Estimated by a model fitted to DFT

## rutile TiO2 (P42/mnm), interstitial Cr next to interstitial N
surrogate HSE06 results
binding energy (positive if they attract) (Fermi level at the host's own trapped hole's level): -0.46 eV

## rhombohedral perovskite lanthanum aluminate, Vac_La–K_La pair
ML-estimated HSE06 results
binding energy (positive if they attract) (K_La(-2) + v_La(-1) → K_La–v_La(-3)): 0.43 eV

## C (Fd-3m), Ag on C's site next to interstitial C
ML-predicted HSE06 results
binding energy (positive if they attract) (Ag_C(0) + C_i(+1) → Ag_C–C_i(+1)): 6.19 eV

## wurtzite GaN (P63mc), Hf on Ga's site next to interstitial F
estimated HSE06 results
remark: shallow levels aren't counted
transition level above valence band (+1/0): 0.23 eV